Surrogate-model predictions

{"compound": "Pnma Pt3Ge2(100) on P3221 SiO2(10-11)", "method": "ML-r2SCAN+rVV10", "remark": "this method failed a lab check: work of separation", "work of separation W_sep [J m⁻²]": 1.7}
{"compound": "NbSi2(0001) (P6222)/ZnF2(101) (P42/mnm)", "method": "ML-r2SCAN+rVV10", "remark": "this method failed a lab check: work of separation", "work of separation W_sep [J m⁻²]": 1.1}
{"compound": "MoO2(101) (P42/mnm)/Al(110) (Fm-3m)", "method": "ML-r2SCAN+rVV10", "work of separation W_sep [J m⁻²]": 2.3}
{"compound": "P63mc CdSe(11-20) on Pna21 ZnSiN2(010)", "method": "ML-r2SCAN+rVV10", "work of separation W_sep [J m⁻²]": 0.9}
{"compound": "LaRu2(100) (Fd-3m)/MoC(10-10) (P-6m2)", "method": "ML-r2SCAN+rVV10", "work of separation W_sep [J m⁻²]": 4}
{"compound": "SrZn2P2(0001) (P-3m1)/Sr4P2O(001) (I4/mmm)", "method": "ML-r2SCAN+rVV10", "work of separation W_sep [J m⁻²]": 1.2}
{"compound": "Pt3Si(10-1) (C2/m)/ZrMo2(110) (Fd-3m)", "method": "ML-r2SCAN+rVV10", "work of separation W_sep [J m⁻²]": 5.6}
{"compound": "SnSe2(0001) (P-3m1)/SnTe(100) (Fm-3m)", "method": "ML-r2SCAN+rVV10", "work of separation W_sep [J m⁻²]": 0.3}
{"compound": "I4/mmm VNi3(112) on P21/c HfO2(10-1)", "method": "ML-r2SCAN+rVV10", "remark": "this method failed a lab check: work of separation", "work of separation W_sep [J m⁻²]": 2.1}
{"compound": "PtCoO2(0001) (R-3m)/CrO2(100) (P42/mnm)", "method": "ML-r2SCAN+rVV10", "work of separation W_sep [J m⁻²]": 2.7}
{"compound": "Ta2B(001) (I4/mcm)/ZnSe(110) (F-43m)", "method": "ML-r2SCAN+rVV10", "remark": "this method failed a lab check: work of separation", "work of separation W_sep [J m⁻²]": 2.3}
{"compound": "Pm-3m NdHg(100) on Fm-3m Al(111)", "method": "ML-r2SCAN+rVV10", "work of separation W_sep [J m⁻²]": 2.1}
{"compound": "Os(0001) (P63/mmc)/Ti5Si3(10-10) (P63/mcm)", "method": "ML-r2SCAN+rVV10", "work of separation W_sep [J m⁻²]": 5.6}
{"compound": "Pm-3m PrCd(100) on Fm-3m ScB12(111)", "method": "ML-r2SCAN+rVV10", "work of separation W_sep [J m⁻²]": 4}
{"compound": "P4/nmm LaSF(001) on I-42d CuInSe2(101)", "method": "ML-r2SCAN+rVV10", "work of separation W_sep [J m⁻²]": 0.4}
{"compound": "TaO2(100) (P42/mnm)/La(0001) (P63/mmc)", "method": "ML-r2SCAN+rVV10", "work of separation W_sep [J m⁻²]": 1.8}